monoclinic Hf<sub>2</sub>Mg<sub>2</sub>Ga<sub>3</sub>Ge (space group C2/m); ML-r2SCAN; energy of the lowest plasmon mode 15.6 eV
monoclinic Sc<sub>4</sub>NP<sub>3</sub> (space group P2/c); ML-r2SCAN; energy of the lowest plasmon mode 16.5 eV
Sr2Pt4TaGe3 (space group P-4m2); ML-r2SCAN; energy of the lowest plasmon mode 14.5 eV
tetragonal ZrFe<sub>9</sub>Ge<sub>2</sub> (space group P4/mmm); ML-r2SCAN; energy of the lowest plasmon mode 18.0 eV
tetragonal Nb<sub>3</sub>RhNi<sub>2</sub> (space group P4/mmm); ML-r2SCAN; energy of the lowest plasmon mode 13.7 eV
orthorhombic Sc<sub>3</sub>CoSe<sub>4</sub> (space group Immm); ML-r2SCAN; energy of the lowest plasmon mode 17.3 eV
trigonal TiSn<sub>3</sub>Pb<sub>2</sub>C<sub>2</sub> (space group P3m1); ML-r2SCAN; energy of the lowest plasmon mode 14.2 eV
AlSn (space group Cmc21); ML-r2SCAN; energy of the lowest plasmon mode 14.2 eV
tetragonal Sc<sub>4</sub>HfAu<sub>5</sub> (space group P4/mmm); ML-r2SCAN; energy of the lowest plasmon mode 12.0 eV
orthorhombic Co<sub>2</sub>Cu<sub>4</sub>Pd<sub>9</sub>Rh<sub>9</sub> (space group Cmc2<sub>1</sub>); ML-r2SCAN; energy of the lowest plasmon mode 11.0 eV
rhombohedral Tb<sub>2</sub>Ni<sub>3</sub>Pd<sub>5</sub> (space group R3m); ML-r2SCAN+rVV10; energy of the lowest plasmon mode 9.4 eV
tetragonal Ag<sub>2</sub>P<sub>2</sub>Bi (space group P4/mbm); ML-r2SCAN; energy of the lowest plasmon mode 14.9 eV